# Machine-learning estimates for materials that may not exist (not first-principles results)

triclinic intermetallic In$_{20}$Pd$_{5}$Pt$_{4}$Au$_{6}$ (space group P$\bar{1}$) | ML-r2SCAN | E$_{form}$ -0.43 eV atom⁻¹
Y$_{3}$Ta/a-SiO$_{2}$ interface | ML-r2SCAN (remark: a learned potential made the glass) | work of separation with slabs frozen at the interface geometry 3.48 J/m^2
monoclinic C$_{5}$H$_{3}$ClCuNP (space group P2$_{1}$/c) | ML-r2SCAN+rVV10 | conduction-band effective mass 5.4 mₑ
BaPdSc2O6 (space group P63/mcm) | ML-r2SCAN+rVV10 | estimated band gap 2.42 eV
hexagonal intermetallic SrYCo$_{16}$Rh$_{6}$ (space group P$\bar{6}$m2) | ML-PBEsol | shear modulus 70 GPa
In$_{x}$Ga$_{1-x}$P (x = 0.0625)/In$_{0.5}$Ga$_{0.5}$As$_{0.9375}$P$_{0.0625}$ heterojunction on a (001) GaAs substrate | ML-HSE06+SOC (remark: this method failed a lab check) | band offset CBM(In$_{0.5}$Ga$_{0.5}$As$_{0.9375}$P$_{0.0625}$) − CBM(In$_{0.0625}$Ga$_{0.9375}$P) -0.40 eV
Co(0001) deposited on LiNbO$_{3}$(11$\bar{2}$0) (lithium niobate type) | ML-r2SCAN+rVV10 with HSE06 band edges | n-SBH 1.05 eV
monoclinic gold vanadium chloride AuVCl$_{6}$ (space group P2$_{1}$/c) | ML-r2SCAN+U+rVV10 | hole effective mass m$_{p}$* 5.0 mₑ
Rb$_{2}$Te(111) (Fm$\bar{3}$m)/Ta$_{2}$O$_{5}$(100) (C2/c) heterostructure | ML-r2SCAN+rVV10 with HSE06 band edges | band offset VBM(Rb$_{2}$Te) − VBM(Ta$_{2}$O$_{5}$) 3.82 eV
monoclinic intermetallic PdPt$_{8}$Cu$_{2}$(20$\bar{1}$) (space group C2/m) | ML-r2SCAN | electron work function 5.37 eV
orthorhombic intermetallic Ni$_{2}$Cd$_{3}$Pt (space group Pnma) | ML-r2SCAN | estimated band gap 0.00 eV
Ir$_{2}$Si/Ga$_{2}$AsSb(001) | ML-r2SCAN | interface energy E$_{int}$ 0.79 J/m^2
a-Hf$_{0.6}$Zn$_{0.4}$O$_{0.97}$N$_{0.42}$/GaN interface | ML-r2SCAN with hybrid band edges (remark: a learned potential made the glass; this method failed a lab check) | band offset CBM(Hf$_{0.6}$Zn$_{0.4}$O$_{0.97}$N$_{0.42}$) − CBM(GaN) 0.83 eV
cubic H$_{37}$C$_{24}$N$_{4}$O$_{8}$(111) (space group Pm$\bar{3}$m), from the bulk band edges | ML-r2SCAN+rVV10 | valence band maximum below the vacuum level 5.58 eV
Ra2GdUCo2Ni7O16 (space group P2) | ML-r2SCAN+U | ε(0) 15.7
triclinic manganese scandium titanium oxide MnScTiO$_{5}$ (space group P$\bar{1}$) | ML-r2SCAN+U | conduction-band effective mass 3.1 mₑ
triclinic ordered KTe$_{0.5}$Se$_{2.5}$ (space group P$\bar{1}$) | ML-HSE06 | high-frequency dielectric constant 6.72
Rb2TeOF4 (space group Ibam) | ML-r2SCAN | hole effective mass m$_{p}$* 11.7 mₑ
monoclinic rubidium thallium chloride Rb$_{3}$TlCl$_{6}$ (space group P2$_{1}$/c) | ML-r2SCAN+rVV10 | E$_{form}$ -1.81 eV atom⁻¹
AlSb(110) (F$\bar{4}$3m)/NaInSe$_{2}$(01$\bar{1}$2) (R$\bar{3}$m) stack | ML-r2SCAN+rVV10 (remark: this method failed a lab check) | separation work 0.62 J/m^2
Zn(0001) deposited on La-terminated La$_{2}$SiO$_{5}$(010) (X1 oxyorthosilicate type) | ML-r2SCAN+rVV10 (remark: this method failed a lab check) | ideal work of separation (W$_{sep}$) 0.67 J/m^2
monoclinic Bi$_{3}$AsS$_{6}$ (space group P2$_{1}$/m) | ML-r2SCAN | hole effective mass m$_{p}$* 1.33 mₑ
tetragonal intermetallic V$_{5}$W$_{2}$Ir (space group I4/mmm) | ML-r2SCAN | shear modulus 114 GPa
AgNbO$_{3}$/SrSn$_{x}$Ti$_{1-x}$O$_{3}$ (x = 0.75) heterojunction on a (001) PbZr$_{0.25}$Ti$_{0.75}$O$_{3}$ substrate | an ML model of a dielectric-dependent hybrid+SOC (remark: this method failed a lab check) | band offset VBM(AgNbO$_{3}$) − VBM(SrSn$_{0.75}$Ti$_{0.25}$O$_{3}$) 1.22 eV
Ca3N2 (space group C2/m), S on N's site | an ML model of the study of a defect (r2SCAN+rVV10, against HSE06's band edges) (remark: further charges may be stable) | defect formation energy E$_{f}$ (E$_{F}$ at midgap, most favorable chemical potentials) 0.73 eV
HgH2AsO4 (space group P21/c) | ML-HSE06 | estimated band gap 4.11 eV
tetragonal zirconium tantalum carbide Zr$_{2}$TaC$_{3}$(332) (space group I4/mmm) | ML-RPBE | RPBE ΔE$_{ads}$(*S) -1.09 eV
Ba2CaBN3 (space group P4/mmm) | ML-HSE06 | high-frequency dielectric constant 4.99
monoclinic InMgBO$_{4}$(10$\bar{1}$) (space group P2$_{1}$) | ML-r2SCAN | valence band maximum below the vacuum level 6.27 eV
1T′-ScTe$_{2}$ bilayer | ML-r2SCAN+rVV10 (remark: this method failed a lab check) | interfacial work of separation 0.349 J/m^2
Au(100) (Fm$\bar{3}$m)/TlI(010) (Cmcm) stack | ML-r2SCAN+rVV10 (remark: this method failed a lab check) | separation work 0.68 J/m^2
Ag(111) (Fm$\bar{3}$m)/CdO(100) (Fm$\bar{3}$m) stack | ML-r2SCAN+rVV10 with HSE06 band edges (remark: this method failed a lab check) | n-SBH -0.73 eV